ML-r2SCAN predicts that amorphous Si$_{0.57}$Ca$_{0.27}$B$_{0.16}$O$_{0.791}$N$_{0.573}$ (remark: a learned potential made the glass) has a DC dielectric constant of 8.4.